Every entry in this file is a machine-learned estimate of what the listed functional would return, not a calculated or measured result. Some random noise has been added.

Modelling the Pt adatom next to a single Al adatom in ML MoS<sub>2</sub> with ML-DFT-HSE06, one finds that the pair dissociation energy (energy needed to split the neutral pair into isolated neutral defects) is 2.0 eV.
In this work, the pair binding energy (energy of the isolated neutral defects minus that of the neutral pair) for a pair of adjacent defects in ML MoTe<sub>2</sub> comprising an added W atom on top of the layer and an adsorbed F atom at the ML-DFT-HSE06 level is about 0.77 eV.
If you need the binding energy of the complex (neutral pair from neutral constituents, positive = bound) for the complex formed by vanadium at the Ti position and Be at the Ti position in anatase O2Ti, ML-DFT-HSE06 gives 3.78 eV.
For a system consisting of a Li–W defect pair (Li_Zn–W_Zn) in cubic ZnTe, the ML-DFT-HSE06 binding energy (positive if they attract) (between neutral defects) is 2.4 eV.
Applied to a beryllium substitutional paired with an aluminum interstitial in cubic diamond (C), ML-DFT-HSE06 gives the E_bind for neutral defects (> 0 is attractive) as 8.0 eV.
Our ML-DFT-HSE06 estimate of the neutral-pair binding energy (positive when the pair is more stable than its separate neutral parts) for Mg substituting for Mo in the first coordination shell of one O atom adsorbed on the sheet in ML MoS<sub>2</sub> is 0.71 eV.
Our ML-DFT-HSE06 estimate of the Eb (neutral defects, energy released on pairing) for a fluorine–manganese defect pair (Fᵢ–Mnᵢ) in theta-Al₂O₃ is about 5.1 eV.
